formula, space group, system, theory, remark, VBM depth below vacuum [eV]
Ga5 P3 Te3, "Cm, #8", (010)-oriented surface, ML-r2SCAN meta-GGA, -, 5.14
C1 Hf2 N4, "P2_1/c, #14", (111)-oriented surface, ML-r2SCAN meta-GGA, -, 5.81
PtIrBr7, C222, (010) surface, ML-r2SCAN+rVV10, -, 6.58
Cs2 Pb1 Se4 Sn2, "C2/m, #12", (010)-oriented surface, ML-r2SCAN meta-GGA, -, 4.02
3C-aluminium nitride, -, (110)-oriented surface, ML-r2SCAN+rVV10, -, 5.92
DyInO3, P63cm, (10-10) surface, ML-r2SCAN meta-GGA, 4f levels left out, 5.62
Ca3 F12 Pd1, "P-1, #2", (102)-oriented surface, ML-r2SCAN meta-GGA, -, 8.54
Ag1 Po2 Rb1, "P4/mbm, #127", (110)-oriented surface, ML-r2SCAN+rVV10, -, 3.55
F7 K1 Mn1 Zr1, "C2/m, #12", (001)-oriented surface, ML-r2SCAN+U, -, 6.02
Cs2 Na1 Pd3 Rh1 S6, "R-3m, #166", (0001)-oriented surface, ML-r2SCAN+rVV10, -, 2.90
V4GeRhO8, I-4, (101) surface, ML-r2SCAN+U, -, 4.34
KNa2Fe3Mo6O24, P-3m1, (01-11) surface, ML-r2SCAN+U+rVV10, -, 7.39
Ge1 O4 W1, "P2/c, #13", (011)-oriented surface, ML-r2SCAN meta-GGA, -, 6.24
Cu1 Mo4 Na7 S16, "P2/m, #10", (001)-oriented surface, ML-r2SCAN meta-GGA, -, 5.31
Ga1 In2 Li1 P2 Te2, "P-4m2, #115", (001)-oriented surface, ML-r2SCAN+rVV10, -, 4.00
S2 Sc2 Se1, "Fddd, #70", (013)-oriented surface, ML-r2SCAN meta-GGA, -, 5.77